Approximate values from a learned model for real and hypothetical materials (not first-principles results)

ML-r²SCAN+rVV10 run on cubic PbF2(111)/orthorhombic La2TiO5(001) junction (remark: this method failed a lab check) finished: ideal work of separation (W_sep) = 1.26 J/m^2
ML-r²SCAN+rVV10 run on cubic TbHg(110)/cubic Ge(110) junction (remark: this method failed a lab check) finished: ideal work of separation (W_sep) = 2.31 J/m^2
ML-r²SCAN+rVV10 run on Fm-3m Xe(111) on P6/mmm YbSi2(11-20) (remark: this method failed a lab check) finished: ideal work of separation (W_sep) = 0.23 J/m^2
ML-r²SCAN+rVV10 run on orthorhombic InGaN2(100) [wurtzite (11-20)]/cubic ZnTe(110) junction (remark: this method failed a lab check) finished: ideal work of separation (W_sep) = 0.82 J/m^2
ML-r²SCAN+rVV10 run on Pm-3m KZnF3(100) on C2/m HgCdO2(11-1) (remark: this method failed a lab check) finished: ideal work of separation (W_sep) = 0.88 J/m^2
ML-r²SCAN+rVV10 run on cubic GaSb(110)/tetragonal Hf3Te2(001) junction (remark: this method failed a lab check) finished: ideal work of separation (W_sep) = 0.27 J/m^2
ML-r²SCAN+rVV10 run on cubic TiN(100)/fcc Cu(100) junction, lattice match 3 (remark: this method failed a lab check) finished: ideal work of separation (W_sep) = 1.77 J/m^2
ML-r²SCAN+rVV10 run on orthorhombic KAuO2(011)/monoclinic Al2O3(100) junction (remark: this method failed a lab check) finished: ideal work of separation (W_sep) = 0.66 J/m^2
ML-r²SCAN+rVV10 run on P63/mmc La(0001) on R-3c LaAlO3(10-14), fit 3 (remark: this method failed a lab check) finished: ideal work of separation (W_sep) = 1.69 J/m^2
ML-r²SCAN+rVV10 run on cubic Bi4Si3O12(110)/cubic pyrochlore Ca2Nb2O7(110) junction, lattice match 2 (remark: this method failed a lab check) finished: ideal work of separation (W_sep) = 1.01 J/m^2
ML-r²SCAN+rVV10 run on P42/mnm TaO2(100) on P63/mmc Pr(0001) (remark: this method failed a lab check) finished: ideal work of separation (W_sep) = 2.33 J/m^2
ML-r²SCAN+rVV10 run on hexagonal Mo2GaC(10-12)/γ-Li3PO4(110) junction, lattice match 2 (remark: this method failed a lab check) finished: ideal work of separation (W_sep) = 0.85 J/m^2
ML-r²SCAN+rVV10 run on I4/mmm CsAuCl3(112) on I4/mmm Pr2O2Te(101), fit 2 (remark: this method failed a lab check) finished: ideal work of separation (W_sep) = 0.77 J/m^2
ML-r²SCAN+rVV10 run on monoclinic NbTe2(20-1)/orthorhombic CsS(101) junction (remark: this method failed a lab check) finished: ideal work of separation (W_sep) = 0.31 J/m^2
ML-r²SCAN+rVV10 run on monoclinic TaAs2(10-1)/α-CaF2(110) junction (remark: this method failed a lab check) finished: ideal work of separation (W_sep) = 0.33 J/m^2
ML-r²SCAN+rVV10 run on B1 ErAs(100)/fluorite-type PtIn2(111) junction (remark: this method failed a lab check) finished: ideal work of separation (W_sep) = 1.09 J/m^2